Approximate values from a learned model for known or invented materials (not first-principles results):

Formula, Symmetry, Theory, Predicted band gap [eV]
orthorhombic MgNi6In6, Immm, ML-r²SCAN, 0.0